Estimates from a network trained on simulations for possibly hypothetical materials (not calculations):

Ta2Ni on AlGaN2(000-1) / ML-r²SCAN / interfacial energy per unit area (γ$_{int}$): 1.02 J m-2
CaS$_2$Cl$_5$O$_2$F$_5$ [No. 2] / ML-r2SCAN+rVV10 / modulus of rigidity (G): 4.9 GPa
film of Nb$_2$AlC (0001) [P6$_3$/mmc] on Cu$_2$HgGeS$_4$ (110) [I-42m] / ML-r2SCAN+rVV10 (remark: this method failed a lab check) / interface separation energy: 3.42 J m-2
Al2Sn(BO3)2F2 [I41/amd], Co on B's site / ML-HSE (remark: further charges may be stable) / (+/0) defect level above the top of the valence band: 0.21 eV